compound  theory  contact potential [eV]
Cmcm ScGe2(001) on P-6m2 TaN(10-11)  ML-r²SCAN+rVV10  0.15
I4/mmm Pt2Si(100) on Fm-3m TiN(100)  ML-r²SCAN+rVV10  2.49